All results below come from a machine-learned surrogate that estimates what the named method would give; none is a calculation or measurement. Some random noise has been added.

For Mg substituting for Si where La meets Si (110) (remark: an idealized interface), ML-estimated r²SCAN gives the minimum segregation energy (interface minus semiconductor interior, at the most favourable site) as -2.7 eV.
In the ML-estimated r²SCAN description of the Zn interstitial at the Ca (fcc)/SiGe (110) interface (remark: an idealized interface), the segregation energy (minimum dopant energy over interface sites minus its energy within the semiconductor) is -1.8 eV.
ML-estimated r²SCAN solute segregation energy (energy with the dopant at its preferred interface site less that with it in the semiconductor) for the Ge_Si substitutional defect where VGe2 meets Si (111) (remark: an idealized interface): 0.3 eV.
Next is substitutional Zn at the SiGe (100) face beneath a layer of a-Ti0.8B0.2O1.63N0.18 (remark: an idealized interface; a learned potential made the glass), where ML-estimated r²SCAN puts the bulk-to-interface segregation energy at -0.22 eV.
Question: For the Sb-on-Si substitution at the plane of contact between NiGe and Si (111) (remark: an idealized interface), what is the segregation energy (energy change on moving the dopant from inside the semiconductor to its most stable interface site) in ML-estimated r²SCAN? Answer: -0.4 eV.
Using ML-estimated r²SCAN, we find that the interfacial segregation energy (energy at the preferred interface site, taking the semiconductor interior as zero) for Bi on a host lattice site at an interface site in the a-AlO1.29N0.14/Si (100) stack (remark: an idealized interface; a learned potential made the glass) is -0.4 eV.
In this work, the segregation energy per atom (most stable interface position minus a position inside the semiconductor) for substitutional Te at the boundary between Ge (100) and a film of HfGe2 (remark: an idealized interface) at the ML-estimated r²SCAN level is -2.91 eV.
Note that the ML-estimated r²SCAN interface segregation energy (referenced to the dopant inside the semiconductor, negative if the best interface site attracts it) for the Al_Si substitutional defect located at the Si (110)/Cd boundary (remark: an idealized interface) is -0.7 eV.
[ML-estimated r²SCAN] The segregation energy (final minus initial energy as the dopant leaves the semiconductor interior for the best interface site) for one N atom in place of a host Si atom sitting between the a-Ti0.8B0.2O1.63N0.18 film and the SiGe (100) surface (remark: an idealized interface; a learned potential made the glass) is -1.93 eV.
If you need the segregation energy (energy change on moving the dopant from inside the semiconductor to its most stable interface site) for the Rh2Ge (Co2Si type)/Si (100) heterointerface hosting substitutional N (remark: an idealized interface), ML-estimated r²SCAN gives about -1.4 eV.
The ML-estimated r²SCAN segregation energy per atom (most stable interface position minus a position inside the semiconductor) for the Mn interstitial at an interface site in the a-Hf0.6Mg0.4O1.6/Si (100) stack (remark: an idealized interface; a learned potential made the glass) is 0.08 eV.
Our ML-estimated r²SCAN estimate of the bulk-to-interface segregation energy for Cr at an interstitial site at the Ge (110) face beneath a layer of NbGe2 (remark: an idealized interface) is -2.8 eV.
We consider Sn on the Ge sublattice at the plane of contact between W and Ge (110) (remark: an idealized interface), for which the ML-estimated r²SCAN segregation energy (negative when the best interface site is more stable than a site inside the semiconductor) is -0.80 eV.
For reference, the ML-estimated r²SCAN dopant segregation energy (positive if the dopant prefers the semiconductor interior to every interface site) for a substitutional P atom at the plane of contact between PtZn and Si (100) (remark: an idealized interface) is about -0.9 eV.
Using ML-estimated r²SCAN, we find that the segregation energy per dopant atom for Sn occupying one Si site at the Si (100) face beneath a layer of a-TaYO4 (remark: an idealized interface; a learned potential made the glass) is -0.1 eV.
Using ML-estimated r²SCAN, we find that the bulk-to-interface segregation energy for an extra B atom between lattice sites at the boundary between Si (110) and a film of Er3Si5 (AlB2 type with ordered vacancies) (remark: an idealized interface) is -4.5 eV.
